Estimated by a model fitted to DFT

ML-predicted HSE06 run on wurtzite GaN, nearest-neighbour pair of one I atom in place of a host N atom and the Fe_i defect finished: binding energy associated with I_N(+2) + Fe_i(0) → I_N–Fe_i(+2) = 0.21 eV
estimated HSE06 run on diamond-cubic Ge (space group Fd-3m), one S atom in place of a host Ge atom immediately neighbouring Li at an interstitial site finished: binding energy with the Fermi level at the valence band's top = -0.13 eV
estimated HSE06 run on rutile GeO2, nearest-neighbour pair of Mg substituting for Ge and a single N atom replacing O finished: complex binding energy for total charge +3 = 3.69 eV
ML-predicted HSE06 run on monoclinic HfO2, I on O's site next to Nb on Hf's site finished: stabilization energy of the pair in I_O(+7) + Nb_Hf(+1) → I_O–Nb_Hf(+8) = -1.14 eV
ML-estimated HSE06 run on wurtzite AlN, complex of an Ag atom occupying an Al site and Be on the Al site finished: binding energy (positive if they attract) (Ag_Al(0) + Be_Al(0) → Ag_Al–Be_Al(0)) = 0.48 eV
ML-estimated HSE06 run on bulk 2H-MoS2, Be on Mo's site next to a vacancy of S finished: binding energy of the complex formed via Be_Mo(0) + v_S(0) → Be_Mo–v_S(0) = 1.69 eV
surrogate HSE06 run on cubic ZnTe, nearest-neighbor pair of substitutional Sr on the Zn sublattice and La at a Zn site finished: binding energy for all-neutral constituents = -0.02 eV
ML-estimated HSE06 run on beta-Ga2O3 (space group C2/m), nearest-neighbor pair of antimony at a gallium site and barium at a gallium site finished: defect-pair binding energy for Ba_Ga(0) + Sb_Ga(+2) → Ba_Ga–Sb_Ga(+2) = 0.3 eV
surrogate HSE06 run on rutile SnO2, substitutional As on the Sn site immediately neighbouring Re occupying one Sn site finished: binding energy when E_F lies at mid-gap = -0.7 eV
ML-predicted HSE06 run on InGaZnO4 (space group P2/m), vacancy on the In site beside Ge replacing an In atom, an ordered alloy finished: fixed-charge binding energy (q = +1) = 0.47 eV
ML-predicted HSE06 run on β-Si3N4 (space group P63/m), Ti_Si-Zr_Si pair finished: binding energy of the complex formed via Ti_Si(0) + Zr_Si(0) → Ti_Si–Zr_Si(0) = 0.09 eV
ML-HSE06 run on C (space group Fd-3m), Pd_C substitution next to a Sn_C substitution finished: binding energy associated with Pd_C(+2) + Sn_C(0) → Pd_C–Sn_C(+2) = 1.45 eV
estimated HSE06 run on rock-salt MgO, first-neighbour pair formed by one Zn atom in place of a host Mg atom and the Sn-on-Mg substitution finished: fixed-charge binding energy (q = +3) = -0.69 eV
surrogate HSE06 run on 4H-SiC (space group P63mc), Cu interstitial immediately neighbouring Cr at an interstitial site finished: energy lowering upon pairing, Cr_i(+1) + Cu_i(+1) → Cr_i–Cu_i(+2) = 0.06 eV
ML-predicted HSE06 run on silicon, N_Si substitutional defect and the Mo-on-Si substitution on neighbouring sites finished: equilibrium binding energy at the conduction band's bottom = 1.64 eV
ML-HSE06 run on zinc-blende BAs, lanthanum substituting for boron beside substitutional potassium on the boron sublattice finished: binding energy at E_F = the conduction band's bottom = 0.01 eV
estimated HSE06 run on bixbyite In2O3, complex of Al in place of one In atom and a K_i interstitial finished: complex binding energy for total charge +1 = 0.27 eV
ML-estimated HSE06 run on α-Al2O3, Mg at a site normally held by Al adjacent to an extra F atom between lattice sites finished: binding energy (positive if they attract) (Mg_Al(-1) + F_i(-1) → Mg_Al–F_i(-2)) = -0.1 eV
estimated HSE06 run on litharge-type SnO, N atom occupying an O site paired with substitutional P on the Sn sublattice finished: complex binding energy, N_O(-1) + P_Sn(+1) + 2 h⁺ → N_O–P_Sn(+2) = 0.79 eV
surrogate HSE06 run on baddeleyite (ZrO2), substitutional Ge on the Zr site with the S-on-O substitution as its nearest neighbour finished: binding energy with pair and constituents neutral = 1.42 eV
ML-predicted HSE06 run on HfZrO4 (space group Pc), complex of Li in place of one Zr atom and Sr in place of one Hf atom, an ordered alloy finished: binding energy (positive if they attract) (Li_Zr(0) + Sr_Hf(+1) → Li_Zr–Sr_Hf(+1)) = 1.68 eV
ML-HSE06 run on α-quartz SiO2 (space group P3221), C on the Si sublattice in the first coordination shell of Sr substituting for Si finished: binding energy for C_Si(0) + Sr_Si(-2) → C_Si–Sr_Si(-2) = 1.33 eV
ML-predicted HSE06 run on tungstenite (tungsten disulfide) (space group No. 194), vanadium interstitial adjacent to Fe incorporated on the W sublattice finished: binding energy (positive if they attract) (Fe_W(-2) + vanadium_i(+2) → Fe_W–vanadium_i(0)) = 2.29 eV
ML-predicted HSE06 run on bixbyite Sc2O3, Hf on the Sc sublattice with B substituting for Sc as its nearest neighbour finished: pair binding energy for a Fermi level at mid-gap = 0.31 eV
ML-estimated HSE06 run on ceria (CeO2) (space group Fm-3m), single Fe interstitial in the first coordination shell of Lu at a site normally held by Ce finished: E_B (neutral) = 2.9 eV
ML-estimated HSE06 run on 2H-WSe2 (space group P63/mmc), Sr on the W sublattice with a single Ge atom replacing W as its nearest neighbour finished: charge-conserving binding energy for Ge_W(0) + Sr_W(0) → Ge_W–Sr_W(0) = 0.84 eV
ML-predicted HSE06 run on cubic InP (space group F-43m), first-neighbour pair formed by one Ga atom in place of a host P atom and the Ti_In substitutional defect finished: association energy for Ga_P(0) + Ti_In(+1) → Ga_P–Ti_In(+1) = 0.51 eV
surrogate HSE06 run on zinc-blende CdTe (space group F-43m), O on Te's site next to interstitial Be finished: binding energy for O_Te(0) + Be_i(+2) → O_Te–Be_i(+2) = 0.41 eV
ML-HSE06 run on zinc-blende GaAs, complex of a lanthanum atom occupying a gallium site and an extra, interstitial chlorine atom finished: complex binding energy, La_Ga(0) + Cl_i(+1) → La_Ga–Cl_i(+1) = 0.37 eV
ML-HSE06 run on HfSiO4 (space group I41/amd), nearest-neighbour configuration of a single O atom replacing Si and I on the O sublattice finished: fixed-charge binding energy for I_O(+1) + O_Si(+2) → I_O–O_Si(+3) = 1.5 eV